None of the values below was calculated or measured; each is a machine-learned estimate of what the named method would yield. Some random noise has been added.

If estimated HSE06 is used for the dopant-decorated vacancy As4V in Ge after capturing Al at an interstitial site, the resulting capture energy (drop in energy on adding one neutral interstitial to the neutral cluster) is 3.6 eV.
System: a monovacancy with four Be substituted in its first shell in Ge after capturing an interstitial N atom; functional: estimated HSE06; incremental binding energy (separate cluster and interstitial minus the combined complex, all neutral): 4.8 eV.
We report the estimated HSE06 pair binding energy (neutral charge states, negative if unbound) for Te occupying one Si site and Ta at an interstitial site on neighbouring sites in silicon as 0.6 eV.
The overall binding energy obtained with estimated HSE06 for the vacancy-dopant cluster Bi3SV in Ge (remark: all defects neutral) is 7.20 eV.
The binding energy (neutral pair relative to its separate neutral parts, positive if bound) obtained with estimated HSE06 for a pair of adjacent defects in germanium comprising Sb on a host lattice site and an extra vanadium atom between lattice sites is 0.6 eV.
The short answer is that the estimated HSE06 pair binding strength (energy by which the neutral pair lies below its separate neutral constituents) for a pair of adjacent defects in SiGe, ordered as zinc blende (the real alloy is random) comprising substitutional B on the Si site and one B atom in an interstitial position is about 2.10 eV.
Our estimated HSE06 estimate of the neutral complex binding energy for one W atom in an interstitial position with B at a site normally held by Ge as its nearest neighbour in SiGe (F-43m) is about 1.1 eV.
For the complex formed when the Mo_i defect joins a vacancy with three P on neighbouring lattice sites in germanium, we find the estimated HSE06 neutral-interstitial binding energy to be 3.43 eV.
The complex binding energy (sum of the two neutral formation energies minus that of the neutral pair) obtained with estimated HSE06 for the nearest-neighbour pair of interstitial H and Br substituting for Ge in germanium is about 1.60 eV.
Estimated HSE06 binding energy of the added interstitial for the defect in silicon made by adding the Al_i defect to a vacancy decorated with four Ge on adjacent substitutional sites (remark: all defects neutral): 5.50 eV.
If estimated HSE06 is used for Ge containing one C atom in an interstitial position attached to a vacant site bordered by two Bi in substitutional positions, the resulting incremental binding energy (separate cluster and interstitial minus the combined complex, all neutral) is 2.54 eV.
In the case of a monovacancy with two Se substituted in its first shell in silicon with one W atom in an interstitial position attached, the attachment energy (one extra neutral interstitial joining a neutral cluster, positive if bound) from estimated HSE06 is 2.07 eV.
As for the vacancy-centred ZnB2V cluster in Ge, the total complex binding energy (summed formation energies of the neutral constituents minus that of the neutral cluster) with estimated HSE06 comes out at 0.8 eV.
With estimated HSE06, the complex binding energy (sum of the two neutral formation energies minus that of the neutral pair) for a single Cr interstitial adjacent to a substitutional F atom in germanium is 2.1 eV.
[estimated HSE06] The neutral binding energy (referenced to the two isolated neutral defects, positive if pairing is favoured) for germanium with one N atom in place of a host Ge atom sitting right next to Pd on a host lattice site is 1.6 eV.
Modelling Ti at an interstitial site adjacent to the W_i defect in silicon with estimated HSE06, one finds that the neutral-pair binding energy (positive when the pair is more stable than its separate neutral parts) is 0.75 eV.
